Output of a DFT surrogate for materials that may not exist (not calculations):

[ML-r2SCAN+rVV10] HfS2 monolayer/Bi(0001): W_ad (unrelaxed) = 0.3 J/m2
[ML-r2SCAN+rVV10] monolayer PtTe2 on Cr(110): W_ad (unrelaxed) = 2.0 J/m2